Estimated by a model fitted to DFT

## monoclinic Ga₂O₃, Mg_Ga–W_Ga complex
ML-HSE06 hybrid DFT results
binding energy (positive if they attract) (between neutral defects): 3.22 eV

## monoclinic HfO₂ (space group P2₁/c), Ti_Hf–W_Hf complex
surrogate HSE06 hybrid DFT results
remark: shallow levels aren't counted
transition level above valence band (0/-1): 3.81 eV